Estimates for ideal, clean interfaces

We ran ML-predicted r2SCAN+rVV10 on LaAsTe(001) (Pnma) on top of La2O2Se(01-11) (P-3m1) and found that its work of separation is 1.02 J/m².
When Pm-3m PrHg(111) on P63/mmc Na3Sb(10-10) is calculated with ML-predicted r2SCAN+rVV10 (remark: this method failed a lab check: work of separation), the work of separation is 0.95 J/m².
We ran ML-predicted r2SCAN+rVV10 on HgIn(10-14) (R-3m) on top of AlN(0001)B (P6_3mc) (remark: this method failed a lab check: work of separation) and found that its work of separation is 1.36 J/m².
When TiGa3(001) (I4/mmm) on top of InBi(001) (P4/nmm) is calculated with ML-predicted r2SCAN+rVV10, the work of separation is 1.27 J/m².